Machine-learning estimates, not calculations

compound  symmetry  system  functional  result
4H-CSi  P63mc  Ni_C–P_Si center  surrogate HSE06  Eb ((Ni_C–P_Si)^- formed from Ni_C^2- + P_Si^+, positive = bound) 1.83 eV
zinc-blende GeSi  F-43m  Cd_Ge–C_i center, an ordered alloy  ML-predicted HSE06  Eb ((Cd_Ge–C_i)^- formed from Cd_Ge^- + C_i^0, positive = bound) 1.03 eV
β-N4Si3  -  Br_N–Sr_Si center  ML-estimated HSE06  Eb ((Br_N–Sr_Si)^0 formed from Br_N^2+ + Sr_Si^2-, positive = bound) 3.29 eV
2H-Se2W  P63/mmc  Re_W–Sn_W center  ML-predicted HSE06  Eb ((Re_W–Sn_W)^- formed from Re_W^+ + Sn_W^2-, positive = bound) 0.79 eV
h-BN  P63/mmc  C_N–Lu_B center  ML-estimated HSE06  Eb ((C_N–Lu_B)^3+ formed from C_N^+ + Lu_B^2+, positive = bound) 1.74 eV
AlAs  -  Ga_Al–P_As center  ML-HSE06  Eb ((Ga_Al–P_As)^0 formed from Ga_Al^0 + P_As^0, positive = bound) 0.09 eV
polar orthorhombic HfO2  Pca21  Ag_Hf–N_O center  ML-HSE06  Eb ((Ag_Hf–N_O)^2- formed from Ag_Hf^2- + N_O^0, positive = bound) 1.19 eV
alpha-quartz O2Si  -  Na_Si–Sc_Si center  ML-estimated HSE06  Eb ((Na_Si–Sc_Si)^- formed from Na_Si^0 + Sc_Si^-, positive = bound) 1.62 eV
C  Fd-3m  Sn on C's site next to interstitial F  ML-estimated HSE06  Eb ((Sn_C–F_i)^- formed from Sn_C^0 + F_i^-, positive = bound) 0.04 eV
alpha-Al2O3  -  v_Al–Cu_i center  ML-HSE06  Eb ((v_Al–Cu_i)^+ formed from v_Al^- + Cu_i^2+, positive = bound) 3.64 eV
MgO  -  S_O–v_Mg center  estimated HSE06  Eb ((S_O–v_Mg)^2- formed from S_O^0 + v_Mg^2-, positive = bound) 0.9 eV
AlN  -  Si_Al–Co_i center  estimated HSE06  Eb ((Si_Al–Co_i)^- formed from Si_Al^+ + Co_i^- + e⁻, positive = bound) 1.28 eV